Compound  Symmetry  Theory  Formation energy [eV/atom]
CaPbTe2  P4/nmm  ML-r2SCAN+rVV10  -1.18
ordered Ba1.5Sr1.5O  Cmce  ML-r2SCAN  -1.41
C3 Co2 S3 V4  P-3  ML-r2SCAN  -0.60
Al1 B6 Mo2  P6/mmm  ML-r2SCAN+rVV10  -0.27
Be3 Sc4 Si5  P-6m2  ML-r2SCAN  -0.61
Ga3 In3 Nb1 Se5  Fm-3m  ML-r2SCAN+rVV10  -0.39
Ce3ReMo11N22  Cmc21  ML-r2SCAN  -0.76
Al1 Ga2 In2 Lu2 O12 Sc1  P1  ML-r2SCAN  -2.83